Estimates, from a fitted model

For each compound: ML-estimated formation enthalpy per atom [eV/atom]; ML-estimated volume per atom [Å³]; ML-estimated bulk modulus [GPa]; ML-estimated Young modulus [GPa]; ML-estimated highest phonon frequency ω_max [meV]
calcium vanadium iridium oxide Ca₆V₄IrO₁₈: -2.79 13.34 83 96 116
AuSe₃O₉F₃: -0.82 15.04 17.0 24.6 128
YAg2: -0.29 21.1 77 91 20.6
hafnium aluminum phosphide HfAl₀.₇₉P₂.₂₁: -1.05 18.33 109 157 53.5
erbium silver iodide ErAg₃I₆: -0.84 35.3 16.1 18.1 20.7
YAuAl₃ intermetallic: -0.65 19.16 97 134 42.4
calcium lead oxide Ca₂Pb₃O₈ (C2/m, #12): -1.73 14.77 100 104 72.9
P₂Al: -0.50 17.67 84 145 59.7
chromium phosphide Cr₅P₄: -0.54 12.83 128 225 53.9
As₆O₁₁ (P-1, #2): -1.37 14.59 26.5 40.1 116
Ge₂Sr₅: -0.51 35.6 28.7 38.7 19.4
NdDyO3: -3.81 14.71 151 182 74.6
gold phosphide Au₃P: 0.02 17.81 99 63 37.2
AgReO₃.₈₈B₀.₁₂: -1.32 13.96 45.0 31.9 131
MgH₂MoC₅: 0.11 10.84 59 80 348
Ga₈Ni₁₅Au₁₂ intermetallic: -0.22 13.71 166 139 30.2
Sn₃Rh intermetallic: -0.36 21.5 102 118 25.9
hafnium titanium sulfide HfTi₂S₆ (C2/m, #12): -1.53 20.2 42.3 66 45.5
iron neodymium antimonide FeNdSb: -0.73 22.6 76 98 26.6
AlO: -2.82 12.22 127 171 88.0
Pd₃Sn₄ intermetallic: -0.52 20.2 103 103 23.8
Fe₇Mo₂Co intermetallic: -0.01 12.24 191 239 40.2
Eu3Hg2: -0.50 33.4 27.3 35.5 12.1
Rb2Gd3Cl11: -2.57 27.5 26.9 30.6 31.1
SrFeP₂O₇: -2.68 12.53 66 94 149
Ba2MnO4: -2.68 15.75 89 117 78.9
Fe₃Mo₅ intermetallic: 0.02 13.91 252 271 41.1
KPrCl4: -2.58 28.0 26.1 28.7 29.6
cerium samarium oxide Ce₀.₈₂Sm₀.₁₈O₁.₉₂₅ (Fm-3m, #225): -3.80 13.53 194 212 66.3
RbPF₆: -3.00 15.03 12.9 17.3 105
silver gadolinium chloride AgGdCl₄: -1.96 24.6 36.7 29.0 30.1
Sr₄TeBr₅.₈I₀.₂: -2.34 32.6 28.7 36.4 20.5